Surrogate-model predictions

| crystal | symmetry | case | theory | remark | result |
|---|---|---|---|---|---|
| 2H-tungsten(IV) sulfide | - | chlorine replacing sulfur adjacent to lithium at an interstitial site (Cl_S–Li_i) | ML-HSE06 | shallow levels aren't counted | (2+/+) charge transition level above the VBM 0.69 eV |
| 2H-molybdenum(IV) sulfide | - | silicon replacing sulfur adjacent to chromium at an interstitial site (Si_S–Cr_i) | ML-estimated HSE06 | shallow levels aren't counted | (+/0) charge transition level above the VBM 0.52 eV |
| zinc-blende indium monophosphide | F-43m | nitrogen replacing phosphorus adjacent to tantalum replacing indium (N_P–Ta_In) | ML-predicted HSE06 | shallow levels aren't counted | (+/0) charge transition level above the VBM 0.98 eV |
| diamond (carbon) | - | substitutional selenium dopant adjacent to lithium at an interstitial site (Se_C–Li_i) | ML-HSE06 | shallow levels aren't counted | (0/−) charge transition level above the VBM 4.86 eV |
| cubic zinc telluride (ZnTe) | F-43m | gallium replacing zinc adjacent to selenium replacing tellurium (Ga_Zn–Se_Te) | estimated HSE06 | shallow levels aren't counted | (+/−) charge transition level above the VBM 1.98 eV |
| diamond cubic elemental silicon | Fd-3m | substitutional lanthanum dopant adjacent to oxygen at an interstitial site (La_Si–O_i) | ML-HSE06 | shallow levels aren't counted | (0/−) charge transition level above the VBM 0.98 eV |
| cubic Sc2O3 | Ia-3 | vacancy of O next to interstitial Mn | ML-estimated HSE06 | shallow levels aren't counted | (5+/4+) charge transition level above the VBM 1.27 eV |
| hexagonal germanium oxide | - | phosphorus replacing germanium adjacent to tin replacing germanium (P_Ge–Sn_Ge) | ML-predicted HSE06 | shallow levels aren't counted | (+/−) charge transition level above the VBM 4.86 eV |
| 2H-aluminium nitride | - | tantalum replacing aluminum adjacent to yttrium replacing aluminum (Ta_Al–Y_Al) | ML-HSE06 | shallow levels aren't counted | (+/0) charge transition level above the VBM 4.25 eV |
| rutile TiO2 | P42/mnm | O on Ti's site next to interstitial Be | ML-estimated HSE06 | shallow levels aren't counted | (−/2−) charge transition level above the VBM 3 eV |
| α-quartz silicon(IV) oxide | P3_221 | lithium at an interstitial site adjacent to the oxygen self-interstitial (Li_i–O_i) | estimated HSE06 | shallow levels aren't counted | (+/0) charge transition level above the VBM 2.7 eV |
| wurtzite zinc monoxide | - | beryllium replacing zinc adjacent to niobium replacing zinc (Be_Zn–Nb_Zn) | surrogate HSE06 | shallow levels aren't counted | (3+/2+) charge transition level above the VBM 1.55 eV |
| cubic yttrium(III) oxide | - | fluorine replacing oxygen adjacent to manganese at an interstitial site (F_O–Mn_i) | estimated HSE06 | shallow levels aren't counted | (−/2−) charge transition level above the VBM 5.37 eV |
| baddeleyite-type hafnium dioxide | - | scandium replacing hafnium adjacent to silicon replacing hafnium (Sc_Hf–Si_Hf) | ML-estimated HSE06 | shallow levels aren't counted | (+/0) charge transition level above the VBM 0.5 eV |
| cubic boron nitride (BN) | F-43m | manganese replacing boron adjacent to sulfur replacing nitrogen (Mn_B–S_N) | ML-HSE06 | shallow levels aren't counted | (0/−) charge transition level above the VBM 5.5 eV |
| rhombohedral perovskite lanthanum aluminum oxide | - | gallium replacing lanthanum adjacent to tin replacing lanthanum (Ga_La–Sn_La) | estimated HSE06 | shallow levels aren't counted | (3+/2+) charge transition level above the VBM 0.08 eV |